Surrogate-model predictions

Pnma BaCu2S2(101) on R-3m RbHoS2(0001) by ML-estimated r2SCAN+rVV10 => work of separation 0.6 J/m²
orthorhombic silicon diselenide (010)/orthorhombic LaAsTe (101) interface by ML-estimated r2SCAN+rVV10 => work of separation 0.3 J/m²
tetragonal SmSF (001)/cubic silver bromide (110) interface by ML-estimated r2SCAN+rVV10 => work of separation 0.7 J/m²
trigonal tellurium (10-10)/hexagonal indium nitride (10-10) interface by ML-estimated r2SCAN+rVV10 => work of separation 1 J/m²
hexagonal pentatitanium trisilicide (10-10)/cubic LaPb3 (100) interface by ML-estimated r2SCAN+rVV10 => work of separation 2.4 J/m²
silver (111) on VSi-terminated trivanadium silicide (001) (A15 structure) by ML-estimated r2SCAN+rVV10 (remark: this method has passed no lab check, and failed one on pairs that react) => work of separation 2.6 J/m²
P63/mmc Mg(0001) on P63/mmc Dy(0001) by ML-estimated r2SCAN+rVV10 => work of separation 1.8 J/m²
B2 PrMg (100)/orthorhombic indium monosulfide (100) interface by ML-estimated r2SCAN+rVV10 (remark: this method failed a lab check: work of separation) => work of separation 2.9 J/m²
rhombohedral barium hexafluorogermanate (01-12)/orthorhombic antiperovskite Sr3SiO (100) interface by ML-estimated r2SCAN+rVV10 => work of separation 1.2 J/m²
P-6m2 WC(10-10) on F-43m CdTe(100) by ML-estimated r2SCAN+rVV10 (remark: this method failed a lab check: work of separation) => work of separation 0.6 J/m²
fcc silver (100)/tetragonal Nb3Si (100) interface by ML-estimated r2SCAN+rVV10 => work of separation 2.5 J/m²
L12 trinickel silicide (110)/tetragonal InGaAs2 (100) [zincblende (110)] interface by ML-estimated r2SCAN+rVV10 (remark: this method failed a lab check: work of separation) => work of separation 3 J/m²
hexagonal dihafnium sulfide (10-10)/tetragonal AlInAs2 (100) [zincblende (110)] interface by ML-estimated r2SCAN+rVV10 (remark: this method failed a lab check: work of separation) => work of separation 1.4 J/m²
half-Heusler TmNiSb (110)/silica (100) (I-42d) interface by ML-estimated r2SCAN+rVV10 => work of separation 2.2 J/m²
Pa-3 PdAs2(111) on R-3c Fe2O3(0001) by ML-estimated r2SCAN+rVV10 (remark: this method failed a lab check: work of separation) => work of separation 1.5 J/m²
I4/mmm Hf3Te2(001) on R-3m MgCN2(01-12) by ML-estimated r2SCAN+rVV10 (remark: this method failed a lab check: work of separation) => work of separation 0.3 J/m²
cementite-type Cr3C (011)/hexagonal zirconium (10-10) interface by ML-estimated r2SCAN+rVV10 => work of separation 4.5 J/m²
NiAs-type rhodium monotelluride (10-11)/orthorhombic IrGe (001) interface by ML-estimated r2SCAN+rVV10 => work of separation 2.3 J/m²
R-3m B13C2(01-12) on P63/mcm Ti5Si3(10-10) by ML-estimated r2SCAN+rVV10 => work of separation 4.7 J/m²
Fm-3m Au(110) on I4/m Nb5Se4(110) by ML-estimated r2SCAN+rVV10 => work of separation 1.4 J/m²
gallium selenide (0001) (P63/mmc)/hexagonal CaAgAs (10-10) interface by ML-estimated r2SCAN+rVV10 => work of separation 0.4 J/m²
cubic scandium dodecaboride (110)/rhombohedral trinickel diselenide (01-12) interface by ML-estimated r2SCAN+rVV10 => work of separation 1.7 J/m²
titanium nitride (001) on ditantalum silicide (112) (CuAl2 structure) by ML-estimated r2SCAN+rVV10 (remark: this method has passed no lab check, and failed one on pairs that react) => work of separation 2.7 J/m²
tetragonal tin (110)/γ′-Cu3Al (100) interface by ML-estimated r2SCAN+rVV10 => work of separation 1.8 J/m²